LiMgVO4 (space group R-3), (10-11) surface, from the bulk band edges by ML-hybrid DFT (HSE06) → E_vac − E_VBM 8.05 eV
Ba₂O₆SnTi (space group P2₁/c, No. 14), (111) face, from the bulk band edges by ML-hybrid DFT (HSE06) → E_vac − E_VBM 7.06 eV
K3Nd(PO4)2 (space group P21/m), (11-1) surface, from the bulk band edges by ML-DFT (r2SCAN) (remark: 4f levels left out) → E_vac − E_VBM 5.24 eV
Cr(NH3)4(OH)Cl2·2H2O (space group P-1), (001) surface, from the bulk band edges by ML-hybrid DFT (HSE06) → E_vac − E_VBM 6.76 eV
Gd₂O₇Ti₂ (space group C2/m, No. 12), (112̄) face, from the bulk band edges by ML-DFT (r2SCAN) → E_vac − E_VBM 6.83 eV
AgInSSe (space group Cc, No. 9), (010) face, from the bulk band edges by ML-hybrid DFT (HSE06) → E_vac − E_VBM 6.19 eV
InO₆Y₃ (space group Pnnm, No. 58), (101) face, from the bulk band edges by ML-r²SCAN+U → E_vac − E_VBM 5.69 eV
Al₂Ga₂O₈Ti (space group C2/m, No. 12), (001) face, from the bulk band edges by ML-DFT (r2SCAN) → E_vac − E_VBM 8.34 eV
B₃LiO₅ (space group P2₁2₁2₁, No. 19), (001) face, from the bulk band edges by ML-hybrid DFT (HSE06) → E_vac − E_VBM 9.20 eV
K₃S₄V (space group Pnma, No. 62), (110) face, from the bulk band edges by ML-hybrid DFT (HSE06) → E_vac − E_VBM 5.36 eV
SrHo2Te4 (space group Pnma), (100) surface, from the bulk band edges by ML-hybrid DFT (HSE06) (remark: 4f levels left out) → E_vac − E_VBM 4.72 eV
Sb6SiTe10 (space group R-3m), (01-12) surface, from the bulk band edges by ML-r²SCAN+rVV10 → E_vac − E_VBM 4.38 eV